Surrogate-model predictions

bulk 2H-WS2, Mn at a site normally held by W paired with interstitial Cl at nearest-neighbour distance by ML-estimated HSE06 → binding energy (Fermi level at mid-gap) 1.01 eV
polar orthorhombic HfO2, substitutional P on the Hf site and the W-on-Hf substitution on neighbouring sites by ML-predicted HSE06 → binding energy of the neutral pair 0.43 eV
monoclinic ZrO2, substitutional Al on the Zr sublattice next to a Fe_Zr substitution by ML-HSE06 → binding energy associated with Al_Zr(-1) + Fe_Zr(-1) → Al_Zr–Fe_Zr(-2) -0.03 eV
2H-MoS2 (P63/mmc), copper on the molybdenum site beside an As_S substitution by ML-predicted HSE06 → association energy for As_S(0) + Cu_Mo(0) → As_S–Cu_Mo(0) 1.05 eV
α-quartz SiO2, O interstitial next to N occupying one O site by ML-estimated HSE06 → binding energy (positive if they attract) (N_O(+1) + O_i(0) → N_O–O_i(+1)) 2.53 eV
cubic Y2O3 (Ia-3), S at a site normally held by O immediately neighbouring interstitial Y by estimated HSE06 → binding energy when E_F lies at mid-gap 0.43 eV
wurtzite GaN, beryllium atom at an interstitial site paired with a nitrogen interstitial by surrogate HSE06 → binding energy (positive if they attract) (Be_i(+2) + N_i(0) → Be_i–N_i(+2)) 1.01 eV
4H-SiC, F at a site normally held by C next to F at a site normally held by C by ML-estimated HSE06 → E_B (neutral) 2.36 eV
beta-Si3N4, In at a site normally held by Si and an interstitial H atom on neighbouring sites by ML-estimated HSE06 → energy released by the reaction In_Si(-1) + H_i(+1) → In_Si–H_i(0) 1 eV
crystalline InGaZnO4, with Ga and Zn ordered in rows, nearest-neighbour pair of one Te atom in place of a host O atom and F substituting for O by estimated HSE06 → charge-conserving binding energy for F_O(+1) + Te_O(0) → F_O–Te_O(+1) 0.3 eV
germanium, Mn_i interstitial beside Bi in place of one Ge atom by ML-estimated HSE06 → energy lowering upon pairing, Bi_Ge(+1) + Mn_i(0) + e⁻ → Bi_Ge–Mn_i(0) 0.25 eV
HfZrO4 (Pc), Be on the Hf sublattice with Si at a site normally held by Hf as its nearest neighbour, an ordered alloy by ML-estimated HSE06 → association energy for Be_Hf(-2) + Si_Hf(-2) → Be_Hf–Si_Hf(-4) 0.13 eV